HfTa<sub>2</sub>O<sub>7</sub> in P2<sub>1</sub>/c, point defect O<sub>i</sub> by ML-HSE06 (remark: further charges may be stable) => ε(1+/0) − E<sub>v</sub> 1.33 eV